Surrogate-model predictions

According to ML-predicted r2SCAN+rVV10, orthorhombic Cu$_3$Ge(100) deposited on orthorhombic ScGe(010) has an ideal work of separation of 2 J/m^2.